Surrogate-model predictions (not first-principles results).

crystal & theory & remark & n-SBH [eV] \\
\hline
YCo$_{5}$–GaN(000$\bar{1}$) interface & ML-r2SCAN with HSE06 band edges & this method failed a lab check & 0.85 \\
V$_{3}$Sn–GaN(0001) interface & ML-r2SCAN with HSE06 band edges & this method failed a lab check & 0.46 \\
AuPb$_{2}$–6H-SiC(0001) interface & ML-r2SCAN with HSE06 band edges & this method failed a lab check & 1.18 \\
ErSi on c-BN(110) & ML-r2SCAN with HSE06 band edges & this method failed a lab check; 4f levels left out & 2.78 \\
ZrGa$_{2}$–ZnTe(110) interface & ML-r2SCAN with HSE06 band edges & this method failed a lab check & 1.04 \\
ZrPt3 on InGaP2(110) & ML-r2SCAN with HSE06 band edges & this method failed a lab check & 0.81 \\
TiSe–Si(100) interface, with Mg segregated at the interface & ML-r2SCAN with HSE06 band edges & this method failed a lab check & 0.46 \\
PtZn on Si(111) & ML-r2SCAN with HSE06 band edges & this method failed a lab check & 0.69 \\
Pt$_{2}$Ga$_{3}$–c-BN(110) interface & ML-r2SCAN with HSE06 band edges & this method failed a lab check & 2.46 \\
Zr$_{5}$Pb$_{3}$–Si(110) interface & ML-r2SCAN with HSE06 band edges & this method failed a lab check & 0.34 \\
V$_{5}$Si$_{3}$–GaN(000$\bar{1}$) interface & ML-r2SCAN with HSE06 band edges & this method failed a lab check & 0.61 \\
V3Ir on AlN(0001) & ML-r2SCAN with HSE06 band edges & this method failed a lab check & 2.63 \\